These calculated values have been blurred a little, so none is exact

{"compound": "corundum (Al2O3)", "system": "substitutional carbon on the oxygen site adjacent to substitutional silicon on the aluminum site (C_{O}–Si_{Al})", "method": "approximate HSE06", "(2+/3+) triple donor level above the valence band [eV]": 1.78}